Estimates, from a fitted model

ML-estimated in-plane lattice constant [Å]
I-4 Ag2SiBeS4 = 5.608
P42/mbc Fe0.7Co0.3Sb2O4 = 8.80
P63/mmc RbNa2 = 7.28
P4/nmm TbFePO = 3.823
R-3c MgNi3Ge7 = 7.32
P4/mmm K2LaRu2BrO7 = 4.546